Machine-learning estimates for possibly hypothetical materials (not simulated directly):

| Compound | Theory | Remark | Work of separation per unit area [J/m²] |
|---|---|---|---|
| Ia-3 Gd2O3(110) on Fm-3m LuN(100) | ML-r2SCAN+rVV10 | this method failed a lab check | 1.32 |
| rhombohedral KErTe2(10-14)/cubic antiperovskite K3OI(110) interface, lattice match 2 | ML-r2SCAN+rVV10 | this method failed a lab check | 0.37 |
| cubic KCl(100)/cubic SrO(100) interface | ML-r2SCAN+rVV10 | this method failed a lab check | 0.30 |
| face-centered cubic Pd(111)/D019 Ti3Al(0001) interface, lattice match 2 | ML-r2SCAN+rVV10 | this method failed a lab check | 5.58 |
| Pnma LaYO3(100) on P63/mmc InSe(0001) | ML-r2SCAN+rVV10 | this method failed a lab check | 0.34 |
| hexagonal WC(10-11)/B1 MgO(100) interface, lattice match 2 | ML-r2SCAN+rVV10 | this method failed a lab check | 1.43 |
| tetragonal Ta2Se(001)/loellingite FeAs2(101) interface | ML-r2SCAN+rVV10 | this method failed a lab check | 0.71 |
| B1 LaBi(100)/cubic BeS(100) interface | ML-r2SCAN+rVV10 | this method failed a lab check | 0.78 |